{"compound": "CH5TeSBr3", "space_group": "P1", "method": "ML-r²SCAN+rVV10", "estimated E_gap [eV]": 1.87}
{"compound": "TbMg(111) (Pm-3m)/AgBr(111) (Fm-3m) stack", "method": "ML-r²SCAN+rVV10", "remark": "this method failed a lab check", "ideal work of separation (W_sep) [J/m2]": 2.75}
{"compound": "Pd(001) in contact with MgF2(101)", "method": "ML-r²SCAN+rVV10 with HSE06 band edges", "φBn [eV]": 3.79}
{"compound": "AlAs1−xSbx (x = 0.3125)/In0.625Al0.375As0.8125Sb0.1875 heterojunction grown on GaAs(001)", "method": "ML-HSE06 + spin-orbit coupling", "remark": "this method failed a lab check", "VBM of AlAs0.6875Sb0.3125 relative to In0.625Al0.375As0.8125Sb0.1875 [eV]": -0.29}
{"compound": "MgAl4As4Se", "space_group": "R3m", "method": "ML-HSE", "estimated E_gap [eV]": 2.33}
{"compound": "K3WOS3Cl", "space_group": "Pca21", "method": "ML-r²SCAN+rVV10", "modulus of rigidity [GPa]": 10.1}
{"compound": "Pnma LaGaO3(100) on P63/mmc WSe2(0001)", "method": "ML-r²SCAN+rVV10", "remark": "this method failed a lab check", "ideal work of separation (W_sep) [J/m2]": 0.41}
{"compound": "Mo47Zr53 metallic glass", "method": "ML-r²SCAN", "remark": "a learned potential made the glass; the modulus is about 15% above a fully relaxed glass's", "Young's modulus (Y) [GPa]": 87}